Sr3Nb2V4Se18 (strontium niobium vanadium selenide) (P-3m1)
functional: ML-r2SCAN and r2SCAN+rVV10
total (electronic + ionic) dielectric constant: 18.0

KSnMoCl6 (potassium tin molybdenum chloride) (P-31c)
functional: ML-r2SCAN+U+rVV10
effective mass of holes: 6.3 mₑ

Hf9MgZr7In8Te19 (C2/m)
functional: ML-r2SCAN+rVV10
bulk elastic modulus: 56 GPa

amorphous GeO2–ZnO–Ga2O3 (81.4 mol% GeO2, 15.5 mol% ZnO, 3.1 mol% Ga2O3)
functional: ML-r2SCAN+rVV10
remark: a learned potential made the glass
volumetric mass density: 4.08 g/cm^3